Surrogate-model predictions

Q: What does ML-r²SCAN+rVV10 give for Pm-3m NbRh3(100) on I4/mmm Y2BiO2(101)?
A: The work of separation is 2.21 J/m².

Q: What does ML-r²SCAN+rVV10 give for Fm-3m YH2(111) on F-43m BeSe(110) (remark: this method failed a lab check: work of separation)?
A: The work of separation is 0.76 J/m².

Q: What does ML-r²SCAN+rVV10 give for LaNi$_{2}$(110) [Fd$\bar{3}$m] with a LaRh$_{2}$(110) [Fd$\bar{3}$m] overlayer?
A: The work of separation is 3.78 J/m².

Q: What does ML-r²SCAN+rVV10 give for TaON(111) [P2$_{1}$/c] with a Pt(100) [Fm$\bar{3}$m] overlayer (remark: this method failed a lab check: work of separation)?
A: The work of separation is 2.1 J/m².

Task: estimate the ML-r²SCAN+rVV10 result for P4/mmm MnPt(110) on Im-3m Ir3Ge7(110).
Answer: work of separation 2.84 J/m²

Task: estimate the ML-r²SCAN+rVV10 result for Pt(001) on MgCO3(10−14) (calcite structure) (remark: this method failed a lab check: a work of adhesion's change between two substrates).
Answer: work of separation 0.61 J/m²

Q: What does ML-r²SCAN+rVV10 give for LaRhO$_{3}$(100) [Pnma] with a GdTaO$_{4}$(001) [P2/c] overlayer?
A: The work of separation is 1.96 J/m².

Q: What does ML-r²SCAN+rVV10 give for MoSe2(0001) with a Tl2PtCl6(111) overlayer?
A: The work of separation is 0.35 J/m².

Task: estimate the ML-r²SCAN+rVV10 result for Tl2PtCl6(100) with a HgIn(01-12) overlayer (remark: this method failed a lab check: work of separation).
Answer: work of separation 0.4 J/m²

Q: What does ML-r²SCAN+rVV10 give for Sr$_{4}$As$_{2}$O(001) [I4/mmm] with an YIr$_{2}$(100) [Fd$\bar{3}$m] overlayer (remark: this method failed a lab check: work of separation)?
A: The work of separation is 1.74 J/m².

Q: What does ML-r²SCAN+rVV10 give for Y$_{2}$Si$_{2}$O$_{7}$(110) [C2/m] with a Pt(100) [Fm$\bar{3}$m] overlayer (remark: this method failed a lab check: work of separation)?
A: The work of separation is 1.21 J/m².

Task: estimate the ML-r²SCAN+rVV10 result for CuPd(110) in contact with SrO(001) (remark: this method failed a lab check: a work of adhesion's change between two substrates).
Answer: work of separation 1.12 J/m²

Q: What does ML-r²SCAN+rVV10 give for AlGaAs$_{2}$(100) [P$\bar{4}$m2] [zincblende (110)] with an YNi$_{2}$(110) [Fd$\bar{3}$m] overlayer (remark: this method failed a lab check: work of separation)?
A: The work of separation is 2.54 J/m².

Task: estimate the ML-r²SCAN+rVV10 result for Sr(001) in contact with Y$_{2}$Si$_{2}$O$_{7}$(110) (remark: this method failed a lab check: a work of adhesion's change between two substrates).
Answer: work of separation 0.82 J/m²

Q: What does ML-r²SCAN+rVV10 give for Hf$_{5}$Te$_{4}$(110) [I4/m] with a FeAl$_{6}$(001) [Cmcm] overlayer?
A: The work of separation is 1.27 J/m².

Task: estimate the ML-r²SCAN+rVV10 result for SiO$_{2}$(01$\bar{1}$1) [P3$_{2}$21] with a SrMg(110) [Pm$\bar{3}$m] overlayer (remark: this method failed a lab check: work of separation).
Answer: work of separation 2.49 J/m²

Task: estimate the ML-r²SCAN+rVV10 result for Ag$_{2}$O(110) [Pn$\bar{3}$m] with an Ag$_{3}$PS$_{4}$(100) [Pmn2$_{1}$] overlayer.
Answer: work of separation 1.02 J/m²

Q: What does ML-r²SCAN+rVV10 give for Sr(111) in contact with Li-terminated LiAlO$_{2}$(101) (remark: this method failed a lab check: a work of adhesion's change between two substrates)?
A: The work of separation is 0.57 J/m².

Task: estimate the ML-r²SCAN+rVV10 result for TbZn(110) [Pm$\bar{3}$m] with a Ta$_{3}$Al$_{2}$C(110) [P4$_{1}$32] overlayer.
Answer: work of separation 3.26 J/m²

Q: What does ML-r²SCAN+rVV10 give for P6/mmm LaCu2(0001) on P-3m1 CaMg2As2(0001) (remark: this method failed a lab check: work of separation)?
A: The work of separation is 1.65 J/m².

Q: What does ML-r²SCAN+rVV10 give for SrS$_{2}$(112) [I4/mcm] with a RuS$_{2}$(100) [Pa$\bar{3}$] overlayer?
A: The work of separation is 1.02 J/m².

Q: What does ML-r²SCAN+rVV10 give for C2/m MgV2O6(001) on Fm-3m CeO2(111)?
A: The work of separation is 0.72 J/m².

Q: What does ML-r²SCAN+rVV10 give for Immm K2PtS2(001) on I4/mmm Ba2HfS4(001)?
A: The work of separation is 0.36 J/m².

Task: estimate the ML-r²SCAN+rVV10 result for MgPd(110) [Pm$\bar{3}$m] with a Sr(10$\bar{1}$0) [P6$_{3}$/mmc] overlayer.
Answer: work of separation 1.47 J/m²